- Zn4Ge3WO13 (#148): ML-r2SCAN+rVV10, averaged at 300 K average hole effective mass 3.7 m_e
- SrY2O4 (strontium yttrium oxide) (#227): ML-r2SCAN meta-GGA hole mass 2.29 m_e
- Ga2Bi2Br9Cl3 (P-1): ML-r2SCAN+rVV10 hole mass 5.8 m_e
- FrK2Al3F12 (Cm): ML-r2SCAN meta-GGA hole mass 21.1 m_e
- Sr3Te2HfN6 (#12): ML-r2SCAN+rVV10 hole mass 0.55 m_e
- FrMnF4·2H2O (#15): ML-r2SCAN+U+rVV10 hole mass 15.6 m_e
- AgSrF3 (#102): ML-r2SCAN meta-GGA hole mass 4.8 m_e
- C6H8N4O4 (P-1): ML-r2SCAN+rVV10 hole mass 6.3 m_e